Properties predicted by machine learning for known or invented materials.

ML-r2SCAN+U predicts that FeNbO$_2$F$_4$ (C2/c) (remark: without LO-TO splitting) has a highest zone-center phonon of 896 cm⁻¹. ML-r2SCAN+rVV10 gives a neutral missing oxygen atom in BiZn$_2$VO$_6$ (Pnma) (O-rich chemical potentials) a formation energy of 4.06 eV. ML-HSE06 gives Hg$_3$Bi$_2$Br$_8$ (P$\bar{3}$c1) an electronic permittivity of 4.85. ML-r2SCAN+rVV10 gives the interface between NiAl(110) and BaO-terminated BaSnO$_3$(001) (remark: this method failed a lab check) a work of separation of 0.87 J/m². ML-PBEsol gives ScTi$_2$Sn$_2$WN$_6$ (P$\bar{3}$1m) a formation energy of -1.05 eV per atom. ML-r2SCAN and HSE06 predicts that La$_2$Y$_2$Ta$_2$SnGeO$_{16}$ (C2) has a static dielectric constant of 19.1. ML-HSE06+SOC gives an In$_x$Ga$_{1-x}$As (x = 0.125)/In$_{0.5}$Al$_{0.3125}$Ga$_{0.1875}$P heterostructure (substrate: ZnSe$_{0.9375}$Te$_{0.0625}$(110)) (remark: this method failed a lab check) a hole barrier from the first layer into the second of 0.70 eV. ML-r2SCAN gives LaDy$_3$O$_6$ (P2$_1$/m) a mean lattice thermal conductivity with one isotope of each element at 300 K by the Boltzmann equation in r2SCAN of 5.4 W/(m K). ML-r2SCAN gives SrY$_2$PtO$_5$ (P4/mbm) a mean lattice thermal conductivity with one isotope of each element at 300 K by the Boltzmann equation in r2SCAN of 2.70 W/(m K). ML-r2SCAN predicts that Nb$_3$Sn$_2$C$_2$ (R$\bar{3}$m) has a phonon-limited resistivity at 300 K of 26.5 μΩ cm. ML-r2SCAN+rVV10 gives a neutral missing titanium atom in TiPSe$_3$ (C2/m) (Ti-rich chemical potentials) a formation energy of 4.05 eV. ML-r2SCAN+U gives Zn$_3$MoO$_6$ (P$\bar{4}$m2) (remark: without LO-TO splitting) a highest zone-center phonon of 873 cm⁻¹. ML-r2SCAN+rVV10 with HSE06 band edges predicts that ML WSi$_2$N$_4$ supported on Sb(0001) (remark: this method failed a lab check) has an electron barrier of 1.22 eV. ML-RPBE gives a (116)-oriented VGa$_2$Al surface (I$\bar{4}$m2) an adsorption energy of H by RPBE of -0.21 eV. ML-r2SCAN+rVV10 with HSE06 band edges predicts that monolayer SnO on Pt3Sn(111) (remark: this method failed a lab check) has an electron barrier of 1.53 eV. ML-r2SCAN gives the (110) surface of CsAcC2O6 (I-42d) a surface energy of 0.48 J/m². ML-r2SCAN with HSE06 band edges predicts that the interface between Zr$_3$Co and InAs(110) (remark: this method failed a lab check) has an electron barrier of -0.46 eV. ML-r2SCAN+rVV10 predicts that bilayer TaSe2 (group 160) (remark: this method failed a lab check) has a work of separation of 0.359 J/m². ML-r2SCAN+rVV10 gives ML MoSe$_2$ supported on TiN(110) a unrelaxed work of separation of 1.19 J/m². an ML model of a dielectric-dependent hybrid+SOC gives a SrTiO$_3$/YInO$_3$ heterostructure (substrate: BaSn$_{0.75}$Ti$_{0.25}$O$_3$(001)) (remark: this method failed a lab check) an electron barrier from the first layer into the second of 1.11 eV. ML-HSE06 predicts that BaNa$_3$Te$_4$Au$_3$ (P$\bar{1}$) has an estimated band gap of 1.32 eV. ML-r2SCAN gives the (107) surface of Nb4Rh3Au (I4/mmm) a surface energy of 2.29 J/m². ML-HSE06 predicts that Rb$_4$ReO$_4$N (I4) has an estimated band gap of 3.80 eV. ML-r2SCAN+rVV10 gives the interface between Ir(111) and YSi(111) (remark: this method failed a lab check) a work of separation of 3.92 J/m².